Estimates from a network trained on simulations for real and hypothetical materials.

Task: estimate the ML-r2SCAN+rVV10 result for amorphous B36Ni32Si32 oxide (remark: a learned potential made the glass).
Answer: Young's modulus of elasticity 54 GPa

Task: estimate the ML-DFT-r2SCAN result for largely disordered AgZr on top of a-SiO<sub>2</sub> (remark: a learned potential made the glass; this method failed a lab check).
Answer: effective work function 3.7 eV

Q: What does ML-DFT-r2SCAN give for the a-SiO<sub>2</sub>/a-HfO<sub>2</sub> heterostructure with a ternary oxide interlayer of 75 cation% Zr and 25 cation% Ta (remark: a learned potential made the glass; this method failed a lab check; the HfO2 is largely crystalline)?
A: The gate threshold voltage shift is -0.10 V.

Task: estimate the ML-r2SCAN+rVV10 result for amorphous Te<sub>0.61</sub>Se<sub>0.21</sub>Sb<sub>0.18</sub> (remark: a learned potential made the glass).
Answer: Young's modulus of elasticity 20 GPa

Task: estimate the ML-DFT-r2SCAN result for the point defect Va<sub>O</sub><sup>0</sup> in Ag<sub>3</sub>Ga<sub>3</sub>BeRa<sub>2</sub>O<sub>9</sub> [R3m] (O-rich conditions).
Answer: formation energy 3.0 eV

Q: What does ML-r2SCAN+rVV10 with HSE06 band edges give for the point defect Va<sub>La</sub> in LaPSe<sub>3</sub>S [P-1] (remark: further charges may be stable)?
A: The acceptor ionization energy (−/0) is 0.8 eV.

Task: estimate the ML-HSE06+SOC result for the MgS/InGaP (In fraction 0.8125) heterojunction (substrate: InP(001)) (remark: this method failed a lab check).
Answer: valence band offset ΔE<sub>v</sub> (positive if lower in In<sub>0.8125</sub>Ga<sub>0.1875</sub>P) -1.8 eV

Q: What does ML-HSE06+SOC give for the AlPSb (Sb fraction 0.1875)/InAlAs (In fraction 0.25) heterojunction (substrate: InP(110)) (remark: this method failed a lab check)?
A: The valence band offset ΔE<sub>v</sub> (positive if lower in In<sub>0.25</sub>Al<sub>0.75</sub>As) is 0.1 eV.

Q: What does ML-DFT-r2SCAN give for amorphous Al<sub>0.38</sub>Sr<sub>0.35</sub>Si<sub>0.22</sub>Zr<sub>0.05</sub>O<sub>1.46</sub> (remark: a learned potential made the glass)?
A: The static relative permittivity is 9.

Q: What does ML-DFT-PBEsol give for Ti4Co2In5 [P2/m]?
A: The G is 63 GPa.

Task: estimate the ML-r2SCAN+rVV10 result for K(110) on a B-type pentoxide-type Nb<sub>2</sub>O<sub>5</sub>(100) substrate (remark: this method failed a lab check).
Answer: work of separation W<sub>sep</sub> 1.1 J/m^2

Task: estimate the ML-DFT-r2SCAN result for Os in Ta at 650 K.
Answer: grain boundary segregation free energy -0.4 eV

Task: estimate the ML-DFT-HSE06 result for amorphous Si61Sr22La17 oxynitride with 37% N (remark: a learned potential made the glass).
Answer: estimated gap with tail states 4.2 eV

Q: What does ML-r2SCAN+rVV10 with HSE06 band edges give for a film of trigonal ZrS<sub>2</sub>(0001) on trigonal La<sub>2</sub>O<sub>2</sub>S(01-11)?
A: The valence band offset ΔE<sub>v</sub> (positive if lower in La<sub>2</sub>O<sub>2</sub>S) is -0.7 eV.

Q: What does ML-DFT-r2SCAN give for Mo<sub>6</sub>Co<sub>5</sub>Al<sub>8</sub>Li<sub>6</sub> [P2<sub>1</sub>/m]?
A: The estimated energy gap is 0.0 eV.

Task: estimate the ML-r2SCAN with HSE06's shift result for amorphous Ni60Ta22Zr18 oxide (remark: a learned potential made the glass; this method failed a lab check).
Answer: estimated Tauc-plot optical bandgap 4.5 eV